strontium magnesium uranium oxide (Sr₂MgUO₆) (Fm3̄m)
functional: ML-r²SCAN
IR intensity of the most intense mode: 3395 km/mol

In₈TeS₇ (R3m)
functional: ML-r2SCAN+rVV10 and r2SCAN
IR intensity of the most intense mode: 1817 km/mol

Cd2GeSiP4 (I-4)
functional: ML-r²SCAN
IR intensity of the most intense mode: 935 km/mol

zirconium vanadium oxide (ZrVO₄) (P2/c)
functional: ML-r2SCAN+U and HSE06
IR intensity of the most intense mode: 1573 km/mol

CaAs₄Pt₂O₁₃ (P6₃/mmc)
functional: ML-r²SCAN
IR intensity of the most intense mode: 4892 km/mol

lanthanum manganese gallium sulfide (La₃MnGaS₇) (P6₃)
functional: ML-r2SCAN and HSE06
IR intensity of the most intense mode: 1278 km/mol

ZnAlSbS (R3m)
functional: ML-r²SCAN
IR intensity of the most intense mode: 577 km/mol

yttrium lanthanum oxide (YLaO₃) (C2/c)
functional: ML-r²SCAN
IR intensity of the most intense mode: 727 km/mol

lutetium scandium oxide (Lu₅Sc₁₁O₂₄) (P1)
functional: ML-r²SCAN
IR intensity of the most intense mode: 4072 km/mol

Ta7Al8SbO32 (P21)
functional: ML-r²SCAN
IR intensity of the most intense mode: 3595 km/mol

magnesium cadmium sulfide (Mg₂Cd₃S₅) (I4̄m2)
functional: ML-r2SCAN+rVV10 and r2SCAN
IR intensity of the most intense mode: 957 km/mol

V₂O₃(SO₄)₂ (C2/c)
functional: ML-r²SCAN
IR intensity of the most intense mode: 4091 km/mol

Sb₃AsF₆ (Pbcm)
functional: ML-r²SCAN
IR intensity of the most intense mode: 773 km/mol

TlCa₂W₂ReO₁₂ (C2/c)
functional: ML-r²SCAN
IR intensity of the most intense mode: 1977 km/mol

lithium yttrium oxide (LiYO₂) (Pnma)
functional: ML-r²SCAN
IR intensity of the most intense mode: 755 km/mol

calcium nickel niobium oxide (Ca₃NiNb₂O₉) (P3̄m1)
functional: ML-r2SCAN+U and HSE06
IR intensity of the most intense mode: 3744 km/mol

MgZr(AsO₄)₂ (I4₁/a)
functional: ML-r²SCAN
IR intensity of the most intense mode: 2845 km/mol

magnesium technetium oxide (MgTcO₃) (P1̄)
functional: ML-r2SCAN+U and HSE06
IR intensity of the most intense mode: 879 km/mol

radium lanthanum oxide (RaLa₂O₄) (P1̄)
functional: ML-r²SCAN
IR intensity of the most intense mode: 1138 km/mol

lutetium sodium oxide (LuNaO₂) (R3̄m)
functional: ML-r²SCAN
IR intensity of the most intense mode: 1564 km/mol

SnSb₄Se₅S₂ (P3̄m1)
functional: ML-r2SCAN+rVV10 and r2SCAN
IR intensity of the most intense mode: 6160 km/mol

Sr₂SiCO₆ (P2₁/c)
functional: ML-r²SCAN
IR intensity of the most intense mode: 1678 km/mol

Zn3Si2O7 (Ima2)
functional: ML-r²SCAN
IR intensity of the most intense mode: 1139 km/mol

sodium strontium phosphide (NaSrP) (P6̄2m)
functional: ML-r2SCAN+rVV10 and r2SCAN
IR intensity of the most intense mode: 434 km/mol